Calculated results with some random noise added

formula	symmetry	system	method	remark	result
zircon, ZrSiO4	-	0 state of S(O) diffusing via V(O)	approximate r2SCAN	At the highest saddle the closed shell isn't the lowest electronic state	rate-limiting migration barrier (in all three dimensions) 3.99 eV
GaN	P63mc	+3 state of the interstitial Ti atom, wurtzite, unpaired electrons: 1	approximate r2SCAN	-	hopping barrier for long-range diffusion (within the (0 0 1) plane) 1.72 eV
Ga2O3	C2/m	F migration by the interstitial mechanism, β-phase, charge +1	approximate r2SCAN	The lowest form's or the saddle's largest moves, in the smaller cell and then in HSE06, add up to over 0.8 Å, so HSE06's value is less sure; At the highest saddle the closed shell isn't the lowest electronic state	activation energy for migration (along [0 1 0]) 1.63 eV
GaAs	-	Se_As–V_As pair in the +2 charge state, zinc-blende	approximate r2SCAN	The guest and the vacancy have formal charges of one sign, so they may repel, and be kept together only by the definition	diffusion barrier (in all three dimensions) 2.44 eV